Estimates, from a fitted model

compound | ML-estimated bulk modulus B [GPa]
Li0.6Na0.4H = 24.2
ScPO3 = 79
TiTbB4 = 203
ZrSnO3 = 27.1
Re4CeSi12 = 185
LiV1.9P0.1O5 = 66
Sn3.65Ba0.92Ni4Sb8.35 = 79
CeNiO3 = 171
Er2Ge2Sn = 77
Os3Zn2Ta6Ho = 209
Gd4N2O3 = 129
HgSe0.62S0.38 = 57
Pt2Ti3C = 224
Rb3Cu3HSF8 = 32.7
Co0.83Mn0.17 = 158
HoSiS3F = 58